Machine-learning estimates (not first-principles results)

compound, method, remark, estimated Tauc gap [eV]
a-Al0.55Hf0.31Zr0.14O1.725, ML-r²SCAN with HSE06's shift, a learned potential made the glass; this method failed a lab check, 5.58
amorphous Al50Ba25Co22Zr3 oxide, ML-r²SCAN with HSE06's shift, a learned potential made the glass; this method failed a lab check, 4.39
a-Ta0.92Si0.08O2.46, ML-r²SCAN with HSE06's shift, a learned potential made the glass; this method failed a lab check, 4.73
a-In27S47Se3Sn23, ML-r²SCAN with HSE06's shift, a learned potential made the glass; this method failed a lab check, 0.86
amorphous Sc71Zr29 oxide, ML-r²SCAN with HSE06's shift, a learned potential made the glass; this method failed a lab check, 5.26
amorphous La30Y28Zr23Sr19 oxynitride with 7% N, ML-r²SCAN with HSE06's shift, a learned potential made the glass; this method failed a lab check, 3.89
amorphous Hf40Al32Si15Zr13 oxide, ML-r²SCAN with HSE06's shift, a learned potential made the glass; this method failed a lab check, 5.61
amorphous P50Al38Co12 oxynitride with 48% N, ML-r²SCAN with HSE06's shift, a learned potential made the glass; this method failed a lab check, 4.04
a-Sb18Se49Te33, ML-r²SCAN with HSE06's shift, a learned potential made the glass; this method failed a lab check, 0.80
amorphous Ge35Sb18Se47, ML-r²SCAN with HSE06's shift, a learned potential made the glass; this method failed a lab check, 0.75
a-Hf0.49Al0.27Si0.24O1.865, ML-r²SCAN with HSE06's shift, a learned potential made the glass; this method failed a lab check, 5.85
a-Al0.78Ta0.22O1.72, ML-r²SCAN with HSE06's shift, a learned potential made the glass; this method failed a lab check, 5.07
a-La0.56Al0.26Zr0.18O1.59, ML-r²SCAN with HSE06's shift, a learned potential made the glass; this method failed a lab check, 5.36
a-Al0.78Ta0.08Hf0.07La0.07O1.615, ML-r²SCAN with HSE06's shift, a learned potential made the glass; this method failed a lab check, 5.51
a-As26Se40Si34, ML-r²SCAN with HSE06's shift, a learned potential made the glass; this method failed a lab check, 1.90
amorphous Sn29As9Se62, ML-r²SCAN with HSE06's shift, a learned potential made the glass; this method failed a lab check, 1.04
a-Zr0.68Si0.32O2, ML-r²SCAN with HSE06's shift, a learned potential made the glass; this method failed a lab check, 5.34
"a-SiBOxNy (Si:B = 86:14, O:N = 49:51)", ML-r²SCAN with HSE06's shift, a learned potential made the glass; this method failed a lab check, 5.03
amorphous Si65Ca30Y5 oxynitride with 47% N, ML-r²SCAN with HSE06's shift, a learned potential made the glass; this method failed a lab check, 4.92
amorphous Si75Ba25 oxynitride with 47% N, ML-r²SCAN with HSE06's shift, a learned potential made the glass; this method failed a lab check, 4.68
"a-YHfSrZrOxNy (Y:Hf:Sr:Zr = 47:20:17:16, O:N = 50:50)", ML-r²SCAN with HSE06's shift, a learned potential made the glass; this method failed a lab check, 3.08
a-Al0.39Hf0.38Nb0.23O1.92, ML-r²SCAN with HSE06's shift, a learned potential made the glass; this method failed a lab check, 4.40
a-Ge4Sb45Te51, ML-r²SCAN with HSE06's shift, a learned potential made the glass; this method failed a lab check, 0.55
amorphous Sb11Nb63Se26, ML-r²SCAN with HSE06's shift, a learned potential made the glass; this method failed a lab check, 2.41
amorphous Hf55P23Ti22 oxide, ML-r²SCAN with HSE06's shift, a learned potential made the glass; this method failed a lab check, 4.35
amorphous Mo43Al31Te26 oxynitride with 27% N, ML-r²SCAN with HSE06's shift, a learned potential made the glass; this method failed a lab check, 3.20
amorphous Si52Hf48 oxynitride with 40% N, ML-r²SCAN with HSE06's shift, a learned potential made the glass; this method failed a lab check, 4.06
amorphous Si84P16 oxide, ML-r²SCAN with HSE06's shift, a learned potential made the glass; this method failed a lab check, 7.91
a-Ti0.79Pb0.12Nb0.09O1.925, ML-r²SCAN with HSE06's shift, a learned potential made the glass; this method failed a lab check, 3.83
a-Hf0.75W0.25O2.25, ML-r²SCAN with HSE06's shift, a learned potential made the glass; this method failed a lab check, 4.15
"a-SiAlZrOxNy (Si:Al:Zr = 66:17:17, O:N = 78:22)", ML-r²SCAN with HSE06's shift, a learned potential made the glass; this method failed a lab check, 4.39
amorphous Al60As40 oxide, ML-r²SCAN with HSE06's shift, a learned potential made the glass; this method failed a lab check, 4.73